This document contains no calculations or measurements, only machine-learned estimates of what each named method would give. Some random noise has been added.

Checked the ML-estimated HSE06 neutral binding energy (referenced to the two isolated neutral defects, positive if pairing is favoured) for SiGe (F-43m) with the Co_i defect sitting right next to an extra Zn atom between lattice sites and got 1.3 eV.
Using ML-estimated HSE06, we find that the binding energy (separated minus paired, all defects neutral) for a complex of the H_i defect and an extra Au atom between lattice sites at nearest-neighbour separation in La2O3 (P-3m1) is 3.8 eV.
The defect-pair binding energy obtained with ML-estimated HSE06 for an extra Ni atom between lattice sites in the first coordination shell of substitutional Se on the C site in 4H-SiC (remark: all defects neutral) is 0.5 eV.
The ML-estimated r2SCAN+rVV10 data give the impurity-modified work of separation for the interface between Cu(111) and B-ended TaB2(0001) (aluminium diboride structure) containing H at an areal density of 12.1 nm^-2 (remark: this method has passed no lab check, and failed one on pairs that react) as about 0.8 J/m2.
Within ML-estimated r2SCAN, the segregation energy (final minus initial energy as the dopant leaves the semiconductor interior for the best interface site) for the Zr5Si3/Si(111) interface with Ru at an interstitial site (remark: an idealized interface) comes to -3.3 eV.
The ML-estimated r2SCAN+rVV10 value of the relaxed work of separation (cost per unit area of detaching the film, with the impurity on the more favourable face) for the Sb(0001)/C-ended ζ-Fe2N-type W2C(110) stack with H impurities at 3.3e14 cm⁻² between the layers (remark: this method has passed no lab check, and failed one on pairs that react) is 1.2 J/m2.
With the ML-estimated r2SCAN functional, the segregation energy (best interface site versus semiconductor bulk, negative values favour pile-up) for a single Zn atom replacing Si at the boundary between Si(110) and a film of Pt (fcc) (remark: an idealized interface) works out to about -2.0 eV.
The segregation energy (best interface site versus semiconductor bulk, negative values favour pile-up) that ML-estimated r2SCAN assigns to B on the Si sublattice at the ScAl3/Si(110) interface (remark: an idealized interface) is about -0.7 eV.
As for a layer of Ni(111) on a substrate of monoclinic tungsten trioxide-type WO3(010) with 6.3e14 H atoms per square centimetre sandwiched between them (remark: this method failed a lab check: a work of adhesion's change between two substrates), the separation energy per unit area (after relaxation, impurity kept on the side that minimizes the energy) with ML-estimated r2SCAN+rVV10 comes out at about 0.7 J/m².
The table lists the ML-estimated HSE06 pairing energy (isolated neutral defects minus neutral pair, positive if bound) for Te on the P sublattice paired with a vacancy left by a missing In atom at nearest-neighbour distance in InP as 2.04 eV.
Based on ML-estimated r2SCAN, the segregation energy (negative when the best interface site is more stable than a site inside the semiconductor) for Cr at an interstitial site placed at the Y3Si5-on-Ge(111) interface (remark: an idealized interface) is estimated at -3.3 eV.
With the ML-estimated r2SCAN functional, the interfacial work of separation (both surfaces relaxed, impurity retained by the one that binds it more strongly) for Au(111) deposited over 6.5 atoms of N per square nanometre on Ti-ended 211 MAX-type Ti2SC(0001) (remark: not checked against measurements) works out to about 0.9 J/m2.
For a system consisting of the Cl interstitial at the interface that Si(110) forms with Sb (remark: an idealized interface), the ML-estimated r2SCAN solute segregation energy (energy with the dopant at its preferred interface site less that with it in the semiconductor) is -4.4 eV.
The interstitial trapping energy (energy before capture minus energy after, neutral charge states throughout) for the BiV complex in germanium after capturing the F_i defect, according to ML-estimated HSE06, is 1.7 eV.
ML-estimated HSE06 puts the interstitial trapping energy (energy before capture minus energy after, neutral charge states throughout) for Ni at an interstitial site trapped by the vacancy-centred SbV cluster in Si (Fd-3m) at about 3.2 eV.
At the ML-estimated HSE06 level, the binding energy (energy released when two neutral defects form a neutral pair) for F at an interstitial site directly beside Al occupying one Ge site in SiGe, ordered as zinc blende (the real alloy is random) is about 1.42 eV.
The ML-estimated r2SCAN functional places the interfacial work of separation (both surfaces relaxed, impurity retained by the one that binds it more strongly) for the Cr(110)/rutile-type GeO2(110) stack with 1.4e15 F atoms per square centimetre between the layers (remark: not checked against measurements) at 0.0 J/m².
For a layer of Ir(111) on a substrate of MoB2(01-12) (rhombohedral MoB2 structure) with N at an areal density of 4.6 nm^-2 sandwiched between them (remark: not checked against measurements), ML-estimated r2SCAN gives the relaxed separation work as 2.4 J/m2.
